ML-r2SCAN gives V2Cu6PdAu16 intermetallic in I-4m2, #119 a predicted E_g of 0.00 eV.
ML-r2SCAN with HSE06 band edges gives a Sr_{Ti} center in strontium hafnium titanium oxide (Sr4HfTiO8) in Pmma, #51 (in the growth that favours it most) (remark: further charges may be stable) a formation energy (E_F = E_g/2) of 2.28 eV.